Estimated by a model fitted to DFT

ML-r2SCAN+rVV10 run on RuO2(101)–Al(111) interface (remark: this method has passed no lab check, and failed one on pairs that react) finished: work of separation = 3.82 J/m²
ML-r2SCAN+rVV10 run on rhombohedral Y2C(0001)/anti-ThCr2Si2-type La2BiO2(101) finished: work of separation = 1.83 J/m²
ML-r2SCAN+rVV10 run on F-43m NbFeSb(110) on Fm-3m PbS(110) finished: work of separation = 2.11 J/m²
ML-r2SCAN+rVV10 run on Cr(110) on GaPO4(01−12) (berlinite structure) (remark: this method failed a lab check: a work of adhesion's change between two substrates) finished: work of separation = 1.8 J/m²
ML-r2SCAN+rVV10 run on Pm-3m RuAl(110) on Immm Ti3B4(001) finished: work of separation = 4.1 J/m²
ML-r2SCAN+rVV10 run on Fm-3m Ir2P(100) on Cmcm LaRh(010) finished: work of separation = 3.83 J/m²
ML-r2SCAN+rVV10 run on cubic TiC(100)/perovskite CaSnO3(010) (remark: this method failed a lab check: work of separation) finished: work of separation = 1.26 J/m²
ML-r2SCAN+rVV10 run on orthorhombic PtGe(001)/tetragonal BaSrTi2O6(110) [perovskite (100)] (remark: this method failed a lab check: work of separation) finished: work of separation = 1.25 J/m²